Y4SnS2Se (P2/m) was studied in ML-r2SCAN+rVV10, where its cohesion energy calculated with SO coupling equals 5.5 eV per atom.
BaCaAu4Ge2 (R-3m) was studied in ML-DFT-r2SCAN, where its cohesion energy calculated with SO coupling equals 3.8 eV per atom.
Within ML-r2SCAN+rVV10, Ga4CSe6S (P4/mmm) is found to have a cohesion energy calculated with SO coupling of 3.5 eV per atom.
La4InC2Bi (P-6m2, no. 187) was studied in ML-DFT-r2SCAN, where its cohesion energy calculated with SO coupling equals 4.9 eV per atom.
Within ML-DFT-r2SCAN, Sn4GaLa2 (P2_1/m, no. 11) is found to have a cohesion energy calculated with SO coupling of 3.9 eV per atom.
Within ML-r2SCAN+rVV10, Sn2Ga3Te3As2 (P3, no. 143) is found to have a cohesion energy calculated with SO coupling of 3.1 eV per atom.
Cs3HPt3Se8 (Immm, no. 71) was studied in ML-r2SCAN+rVV10, where its cohesion energy calculated with SO coupling equals 3.6 eV per atom.
Ta2Lu2Te7 (Fd-3m, no. 227) was studied in ML-DFT-r2SCAN, where its cohesion energy calculated with SO coupling equals 4.2 eV per atom.
Within ML-DFT-r2SCAN, Ba2SrCa14La7Ge8 (R3m) is found to have a cohesion energy calculated with SO coupling of 3.4 eV per atom.
Within ML-DFT-r2SCAN, AuRhHf6 (Pm-3, no. 200) is found to have a cohesion energy calculated with SO coupling of 6.0 eV per atom.
Within ML-r2SCAN+rVV10, Rb7NaYb4Mg4As8 (P63/m) is found to have a cohesion energy calculated with SO coupling of 2.9 eV per atom.
Bi2NiO5 (C2/c, no. 15) was studied in ML-DFT-r2SCAN, where its cohesion energy calculated with SO coupling equals 3.7 eV per atom.
Within ML-DFT-r2SCAN, KRbTcF6 (P-31c) is found to have a cohesion energy calculated with SO coupling of 4.3 eV per atom.
YO2 (C2/m) was studied in ML-r2SCAN+rVV10, where its cohesion energy calculated with SO coupling equals 6.6 eV per atom.
Al2PdBa (Cmcm, no. 63) was studied in ML-DFT-r2SCAN, where its cohesion energy calculated with SO coupling equals 4.0 eV per atom.
Within ML-DFT-r2SCAN, LaTlF4 (P2_1/m, no. 11) is found to have a cohesion energy calculated with SO coupling of 5.1 eV per atom.